Estimates from a network trained on simulations for known or invented materials:

| formula | space group | theory | remark | amorphous limit of the lattice thermal conductivity [W/(m K)] |
|---|---|---|---|---|
| Al₆Si₃Sr₂ | P6̄2m, #189 | ML-r²SCAN | probably metallic, and in good metals electrons carry most of the heat | 1.01 |
| MgPd₂Sc₂ | P4/mbm, #127 | ML-r²SCAN | probably metallic, and in good metals electrons carry most of the heat | 0.676 |
| MgMn₃Rh₄ | Pmmm, #47 | ML-r²SCAN | probably metallic, and in good metals electrons carry most of the heat | 1.12 |
| AlCoNb | Imma, #74 | ML-r²SCAN | probably metallic, and in good metals electrons carry most of the heat | 1.41 |
| AgCo₂Ga₄ | R3̄m, #166 | ML-r²SCAN | probably metallic, and in good metals electrons carry most of the heat | 0.87 |
| MgRhZn | F4̄3m, #216 | ML-r²SCAN | probably metallic, and in good metals electrons carry most of the heat | 0.88 |
| TaZr3Bi2P2 | P3m1 | ML-r²SCAN | probably metallic, and in good metals electrons carry most of the heat | 0.741 |
| LaPdAuGe2 | I-4m2 | ML-r²SCAN | probably metallic, and in good metals electrons carry most of the heat | 0.632 |
| CdPr | Pm3̄m, #221 | ML-r²SCAN | probably metallic, and in good metals electrons carry most of the heat | 0.390 |
| CSc₂Zn | P4/mmm, #123 | ML-r²SCAN | probably metallic, and in good metals electrons carry most of the heat | 1.25 |
| AuBe₃F₂₃Ir₃Rb₂ | P1̄, #2 | ML-r²SCAN | - | 0.549 |
| N₄Sc₉Ta₃Zr₄ | P6̄m2, #187 | ML-r²SCAN | probably metallic, and in good metals electrons carry most of the heat | 0.96 |
| BaRu2Bi2 | I4/mmm | ML-r²SCAN | probably metallic, and in good metals electrons carry most of the heat | 0.418 |
| Ba₅Ga₅In | P6̄m2, #187 | ML-r²SCAN | probably metallic, and in good metals electrons carry most of the heat | 0.376 |
| Ac2ScGa2 | P4/mbm | ML-r²SCAN | probably metallic, and in good metals electrons carry most of the heat | 0.446 |
| Mn₂O₇Sn₂ | Fd3̄m, #227 | ML-r²SCAN | probably metallic, and in good metals electrons carry most of the heat | 1.67 |
| AuPSe₁₃Zr₃ | P1̄, #2 | ML-r²SCAN+rVV10 | - | 0.356 |
| InRuSr | Pnma, #62 | ML-r²SCAN | probably metallic, and in good metals electrons carry most of the heat | 0.518 |
| In₁₀NbTe₁₈Zn₂ | P3̄m1, #164 | ML-r²SCAN+rVV10 | probably metallic, and in good metals electrons carry most of the heat | 0.315 |
| AlGa₄Rh₃Sr₂ | P4̄m2, #115 | ML-r²SCAN | probably metallic, and in good metals electrons carry most of the heat | 0.624 |
| C₅H₆Br₂O₅ | P1̄, #2 | ML-r²SCAN+rVV10 | - | 0.749 |
| Ca4GeTlN2 | Amm2 | ML-r²SCAN | probably metallic, and in good metals electrons carry most of the heat | 0.746 |
| AlIr₂LaY | Imm2, #44 | ML-r²SCAN | probably metallic, and in good metals electrons carry most of the heat | 0.570 |
| Ag₂MgNiSe₄ | I4̄, #82 | ML-r²SCAN+rVV10 | - | 0.393 |
| Bi₁₅In₄Pt₇Zn₂ | Cccm, #66 | ML-r²SCAN | probably metallic, and in good metals electrons carry most of the heat | 0.374 |
| CoVSe4 | Pmn21 | ML-r²SCAN+rVV10 | probably metallic, and in good metals electrons carry most of the heat | 0.580 |
| Ag₂Au₂Pd₂Sc | C2/m, #12 | ML-r²SCAN | probably metallic, and in good metals electrons carry most of the heat | 0.645 |
| Si₄Ti₃ | Cmcm, #63 | ML-r²SCAN | probably metallic, and in good metals electrons carry most of the heat | 1.56 |
| B₆BaC₆La | Fm3̄m, #225 | ML-r²SCAN | probably metallic, and in good metals electrons carry most of the heat | 2.17 |
| Ca₆CuGa₂STe₂ | C2/m, #12 | ML-r²SCAN+rVV10 | probably metallic, and in good metals electrons carry most of the heat | 0.580 |
| MgPt₆W | P4/mmm, #123 | ML-r²SCAN | probably metallic, and in good metals electrons carry most of the heat | 0.85 |
| Ca₃PuS₄ | Cmmm, #65 | ML-r²SCAN+rVV10 | probably metallic, and in good metals electrons carry most of the heat | 0.791 |